Values estimated by a neural network for known or invented materials.

Compound  Space group  Functional  Remark  Result
Zn<sub>0.3125</sub>Mg<sub>0.6875</sub>Se/In<sub>0.125</sub>Al<sub>0.25</sub>Ga<sub>0.625</sub>As<sub>0.0625</sub>P<sub>0.0625</sub>Sb<sub>0.875</sub> grown on InP(110)  -  ML-HSE06 + SOC  this method failed a lab check  valence band lineup (Zn<sub>0.3125</sub>Mg<sub>0.6875</sub>Se measured from In<sub>0.125</sub>Al<sub>0.25</sub>Ga<sub>0.625</sub>As<sub>0.0625</sub>P<sub>0.0625</sub>Sb<sub>0.875</sub>) -2.30 eV
AlBiBaS<sub>4</sub>  P2<sub>1</sub>/m  ML-DFT-HSE06  -  estimated bandgap energy 2.65 eV